Approximate values from a learned model for possibly hypothetical materials (not simulated directly):

compound & space group & method & remark & result \\
\hline
non-crystalline GeTeSe (atomic ratio Ge:Te:Se = 38:41:21) & - & ML-DFT (r2SCAN) & a learned potential made the glass & static dielectric constant ε$_0$ 20.3 \\
non-crystalline Zr–Si–Hf–O (18.3 at.% Zr, 10.7 at.% Si, 4.3 at.% Hf and 66.7 at.% O) & - & ML-r2SCAN+rVV10 & a learned potential made the glass & ΔE$_{form}$ -3.42 eV per atom \\
BaGeO3/SrHf0.75Ti0.25O3 on PbHfO3(001) & - & an ML model of a dielectric-dependent hybrid + spin-orbit coupling & this method failed a lab check & E$_v$(BaGeO$_3$) - E$_v$(SrHf$_{0.75}$Ti$_{0.25}$O$_3$) 0.46 eV \\
triclinic CdMgGe$_2$AsP$_3$ & P1, triclinic & ML-DFT (r2SCAN) & - & predicted electronic band gap 1.51 eV \\